Machine-learning estimates, not calculations

cubic Ba₂MgWO₆(100) on a mullite-type Bi₂Al₄O₉(001) substrate by ML-estimated r2SCAN+rVV10 -> work per unit area to separate the interface into two free surfaces 0.98 J/m^2
hexagonal NbB₂(0001) on an orthorhombic YAlO₃(001) substrate by ML-estimated r2SCAN+rVV10 (remark: this method failed a lab check: work of separation) -> work per unit area to separate the interface into two free surfaces 2.21 J/m^2
fcc Pd(100) on a ZrSi2-type HfGe₂(001) substrate by ML-estimated r2SCAN+rVV10 -> work per unit area to separate the interface into two free surfaces 4.02 J/m^2
tetragonal W₅Si₃(110) on a L12 CuAu₃(111) substrate by ML-estimated r2SCAN+rVV10 -> work per unit area to separate the interface into two free surfaces 3.35 J/m^2
Mo(110) on ZrO2(−111) (baddeleyite structure) by ML-estimated r2SCAN+rVV10 (remark: this method failed a lab check: a work of adhesion's change between two substrates) -> reversible work per unit area to separate the interface into two free surfaces 1.82 J/m^2
orthorhombic Pt₃Ge₂(100) on a phase III KNO₃(112̄0) substrate by ML-estimated r2SCAN+rVV10 (remark: this method failed a lab check: work of separation) -> work per unit area to separate the interface into two free surfaces 0.54 J/m^2
tetragonal Mo₃B₂(110) on an orthorhombic YF₃(010) substrate by ML-estimated r2SCAN+rVV10 (remark: this method failed a lab check: work of separation) -> work per unit area to separate the interface into two free surfaces 1.01 J/m^2
hexagonal Ni₃N(112̄1) on a β-Ta₂N(101̄0) substrate by ML-estimated r2SCAN+rVV10 -> work per unit area to separate the interface into two free surfaces 4.11 J/m^2